Machine-learning estimates, not calculations

AgAuF4(100) covered by ZnSe(100) | surrogate r2SCAN+rVV10 | work of separation 0.6 J/m²
In(101) covered by LuIr2(111) | surrogate r2SCAN+rVV10 | work of separation 2.5 J/m²
Ge2ON2(110) covered by InN(11-20) | surrogate r2SCAN+rVV10 | work of separation 1.6 J/m²
R-3m BaTiF6(10-10) on Fd-3m ZnAl2S4(100) | surrogate r2SCAN+rVV10 | work of separation 0.6 J/m²
Mo(110) covered by Nb(100) | surrogate r2SCAN+rVV10 | work of separation 4.8 J/m²
Na2O(110) covered by TlInSe2(110) | surrogate r2SCAN+rVV10 | work of separation 1.1 J/m²
ScRh3(111) covered by TaGe2(10-10) | surrogate r2SCAN+rVV10 | work of separation 3.9 J/m²
Pb2ZrTiO6(100) [perovskite (110)] covered by CdTe(110) | surrogate r2SCAN+rVV10 | work of separation 0.7 J/m²
TbMg(100) covered by ZrB12(110) | surrogate r2SCAN+rVV10 | work of separation 3.8 J/m²
PtS(110) covered by ZrTe(10-10) | surrogate r2SCAN+rVV10 (remark: this method failed a lab check: work of separation) | work of separation 0.8 J/m²
BaAg5(11-21) covered by TiRe(110) | surrogate r2SCAN+rVV10 | work of separation 2.6 J/m²
AlGaN2(100) [wurtzite (11-20)] covered by BaSb2O6(10-12) | surrogate r2SCAN+rVV10 | work of separation 2.1 J/m²
SnO2(100) covered by LaPt2(100) | surrogate r2SCAN+rVV10 (remark: this method failed a lab check: work of separation) | work of separation 2.5 J/m²
tetragonal BaTiO3(110) covered by PtTe(0001) | surrogate r2SCAN+rVV10 (remark: this method failed a lab check: work of separation) | work of separation 0.4 J/m²
I-4 Zr3Te(110) on P-4m2 AlInAs2(100) [zincblende (110)] | surrogate r2SCAN+rVV10 (remark: this method failed a lab check: work of separation) | work of separation 3.1 J/m²
P213 PdGa(100) on Pm-3m HoMg(110) | surrogate r2SCAN+rVV10 | work of separation 2.7 J/m²